Estimates for ideal, clean interfaces

estimated r2SCAN+rVV10 gives Fm-3m LaP(100) on Pm-3m RbMnF3(100) a work of separation of 1.46 J m⁻².
estimated r2SCAN+rVV10 gives the Pb(100)/Ni3Ge(100) interface a work of separation of 3.09 J m⁻².
estimated r2SCAN+rVV10 predicts that Im-3m Cr(111) on Fm-3m Al(100) has a work of separation of 3.39 J m⁻².
estimated r2SCAN+rVV10 gives the TiIr3(110)/LuMg(100) interface a work of separation of 5.59 J m⁻².
estimated r2SCAN+rVV10 gives the Ni3Si(110)/MgSb2O6(101) interface (remark: this method failed a lab check: work of separation) a work of separation of 2 J m⁻².
estimated r2SCAN+rVV10 gives R-3m KErTe2(10-11) on F-43m GaN(110) a work of separation of 0.65 J m⁻².
estimated r2SCAN+rVV10 gives the BaMg2Bi2(10-11)/CaZn2P2(10-11) interface a work of separation of 0.7 J m⁻².
estimated r2SCAN+rVV10 gives the CrB4(100)/Cu(100) interface a work of separation of 3.62 J m⁻².
estimated r2SCAN+rVV10 gives the Mn5Si3-type Ti5Si3(10−10)/RuAl(110) interface (remark: this method has passed no lab check, and failed one on pairs that react) a work of separation of 4.9 J m⁻².
estimated r2SCAN+rVV10 gives the Cu(111)/PbTi3O7(001) interface (remark: this method failed a lab check: work of separation) a work of separation of 1.05 J m⁻².
estimated r2SCAN+rVV10 gives the HoAs(100)/TiB2(10-11) interface a work of separation of 1.88 J m⁻².
estimated r2SCAN+rVV10 gives the CrB-type TaB(101)/RuAl(110) interface (remark: this method has passed no lab check, and failed one on pairs that react) a work of separation of 4.1 J m⁻².
estimated r2SCAN+rVV10 gives the Pd(110)/Sr(10-11) interface a work of separation of 3.17 J m⁻².
estimated r2SCAN+rVV10 gives the ThP(100)/K2Te(111) interface (remark: this method failed a lab check: work of separation) a work of separation of 0.29 J m⁻².
estimated r2SCAN+rVV10 gives the Tl(0001)/AuSn(10-11) interface a work of separation of 1.23 J m⁻².
estimated r2SCAN+rVV10 predicts that the PaAs(100)/Al4C3(0001) interface (remark: this method failed a lab check: work of separation) has a work of separation of 0.96 J m⁻².
estimated r2SCAN+rVV10 predicts that the Dy(10-10)/Cs(110) interface has a work of separation of 0.54 J m⁻².
estimated r2SCAN+rVV10 predicts that the CuCl(111)A/CaF2(111) interface has a work of separation of 0.31 J m⁻².
estimated r2SCAN+rVV10 gives the fluorite-type CeO2(111)/Cd(0001) interface (remark: this method failed a lab check: a work of adhesion's change between two substrates) a work of separation of 0.79 J m⁻².
estimated r2SCAN+rVV10 gives the tetragonal MoO2(101)/Ca2SiO4(010) interface (remark: this method failed a lab check: work of separation) a work of separation of 1.71 J m⁻².
estimated r2SCAN+rVV10 gives the cubic TaN(100)/NaRhO2(0001) interface (remark: this method failed a lab check: work of separation) a work of separation of 0.48 J m⁻².
estimated r2SCAN+rVV10 predicts that the Ta2Ni(110)/CaMg2As2(10-11) interface (remark: this method failed a lab check: work of separation) has a work of separation of 2.21 J m⁻².
estimated r2SCAN+rVV10 predicts that the VB2(10-12)/Ti2AlN(0001) interface has a work of separation of 5.19 J m⁻².
estimated r2SCAN+rVV10 predicts that the K(111)/AuSn(0001) interface has a work of separation of 1.37 J m⁻².